Estimates for ideal, clean interfaces

[ML-estimated r2SCAN+rVV10] film of cubic VTc(100) on trigonal Ni2In3(0001): interface separation energy = 3.08 J m-2
[ML-estimated r2SCAN+rVV10] film of monoclinic Hf2Te(001) on cubic YH2(111): interface separation energy = 1.17 J m-2
[ML-estimated r2SCAN+rVV10] I-42d CuGaSe2(110) on Pa-3 SrN2O6(110): interface separation energy = 0.29 J m-2
[ML-estimated r2SCAN+rVV10] film of hexagonal NbAu2(10-10) on rhombohedral PdCoO2(01-12): interface separation energy = 3.92 J m-2
[ML-estimated r2SCAN+rVV10] film of cubic DyH2(110) on orthorhombic MoGe2(001): interface separation energy = 2.12 J m-2
[ML-estimated r2SCAN+rVV10] Im-3m Mo(110) on Pnma LaFeO3(100) (remark: this method failed a lab check: work of separation): interface separation energy = 2.43 J m-2
[ML-estimated r2SCAN+rVV10] film of cubic YNi2(111) on cubic YAg(111): interface separation energy = 3.27 J m-2
[ML-estimated r2SCAN+rVV10] I4/mmm TiAl3(101) on P-3m1 Co2AlSi2(0001): interface separation energy = 3.51 J m-2
[ML-estimated r2SCAN+rVV10] film of hexagonal WB2(0001) on hexagonal TaB2(10-11): interface separation energy = 5.28 J m-2
[ML-estimated r2SCAN+rVV10] film of tetragonal VNi3(112) on cubic PrH2(110): interface separation energy = 2.46 J m-2
[ML-estimated r2SCAN+rVV10] film of cubic Au(111) on orthorhombic TaIrTe4(001): interface separation energy = 0.76 J m-2
[ML-estimated r2SCAN+rVV10] I4/mcm W2B(001) on P-3m1 CaMg2Sb2(0001) (remark: this method failed a lab check: work of separation): interface separation energy = 2.08 J m-2
[ML-estimated r2SCAN+rVV10] Pm-3m LaZn(110) on R-3 CaSnO3(0001) (remark: this method failed a lab check: work of separation): interface separation energy = 1.1 J m-2
[ML-estimated r2SCAN+rVV10] Fm-3m Pt(110) on R-3 ZnSnF6(01-12) (remark: this method failed a lab check: work of separation): interface separation energy = 0.49 J m-2
[ML-estimated r2SCAN+rVV10] film of cubic Nb3Sn(110) on cubic VH2(111): interface separation energy = 3.35 J m-2
[ML-estimated r2SCAN+rVV10] film of cubic RuAl(110) on monoclinic CuAl(001): interface separation energy = 3.69 J m-2